Estimated by a model fitted to DFT

Compound, Functional, Remark, W_sep [J/m^2]
I4/mmm NbPd3(001) on Pm-3m TbZn(100), estimated r2SCAN+rVV10, -, 3.8
LaMg(110) on CaO(100), estimated r2SCAN+rVV10, this method failed a lab check: work of separation, 0.82
ZrGe2(001) on K2SO4(001), estimated r2SCAN+rVV10, this method failed a lab check: work of separation, 0.66
CoAl(110) on CeO2(111) (fluorite structure), estimated r2SCAN+rVV10, this method failed a lab check: a work of adhesion's change between two substrates, 1.88
P63/mmc Be(0001) on Fm-3m NbC(100), estimated r2SCAN+rVV10, -, 2.16
K(110) on MoB2(01−12) (rhombohedral MoB2 structure), estimated r2SCAN+rVV10, "this method has passed no lab check, and failed one on pairs that react", 1.34
HfW2(111) on HfIr3(111), estimated r2SCAN+rVV10, -, 6.07
TbHg(100) on MgSiN2(010), estimated r2SCAN+rVV10, this method failed a lab check: work of separation, 2.91
C2/m Gd3BiO3(20-1) on P-3m1 AgScSe2(10-10), estimated r2SCAN+rVV10, -, 1.48
Mo3B2(110) on Cu(110), estimated r2SCAN+rVV10, -, 3.97
Ca(001) on NbC(110), estimated r2SCAN+rVV10, "this method has passed no lab check, and failed one on pairs that react", 2.83
fcc Co(100) on α-W(110), estimated r2SCAN+rVV10, -, 5.12
Zr(0001) on BaSO4(100), estimated r2SCAN+rVV10, this method failed a lab check: a work of adhesion's change between two substrates, 1.15
Au(110) on ScGe2(021), estimated r2SCAN+rVV10, -, 2.33
Re(0001) on AlP(110), estimated r2SCAN+rVV10, this method failed a lab check: work of separation, 2.83
P63/mmc Hf3Al3C5(0001) on Fm-3m SrCl2(111), estimated r2SCAN+rVV10, this method failed a lab check: work of separation, 0.73
PtGe2(010) on As2Te3(100), estimated r2SCAN+rVV10, this method failed a lab check: work of separation, 0.51
Ag(110) on Cs2SnCl6(100), estimated r2SCAN+rVV10, this method failed a lab check: work of separation, 0.27
Zr2InN(0001) on SiS2(010), estimated r2SCAN+rVV10, this method failed a lab check: work of separation, 2.25
Y4C5(010) on HfB2(0001), estimated r2SCAN+rVV10, -, 4.37
PrHg(110) on BaSnF6(11-20), estimated r2SCAN+rVV10, this method failed a lab check: work of separation, 1.54
Ni(001) on Si-ended V3Si(111) (A15 structure), estimated r2SCAN+rVV10, "this method has passed no lab check, and failed one on pairs that react", 4.59
Al(111) on Rb2O(100), estimated r2SCAN+rVV10, this method failed a lab check: work of separation, 0.38
BaMoO4(101) on SrO2(001), estimated r2SCAN+rVV10, -, 0.5
Pm-3m Ti3InN(100) on Fm-3m Ag(111), estimated r2SCAN+rVV10, -, 2.19
Co2FeSi(111) on β-W(111), estimated r2SCAN+rVV10, -, 6.27
Ca(111) on TiIr3(100), estimated r2SCAN+rVV10, -, 3.08
TaNi3(010) on CdZnTe2(112) [zincblende (110)], estimated r2SCAN+rVV10, this method failed a lab check: work of separation, 2.3
α-W(111) on Zr5Te4(100), estimated r2SCAN+rVV10, -, 2.58
ZnIn2Te4(100) on CsBr(110), estimated r2SCAN+rVV10, -, 0.19
Im-3m Mo(110) on I4/mcm Hf2Ge(211), estimated r2SCAN+rVV10, -, 4.59
Ta(110) on LaGaO3(120), estimated r2SCAN+rVV10, this method failed a lab check: a work of adhesion's change between two substrates, 2.61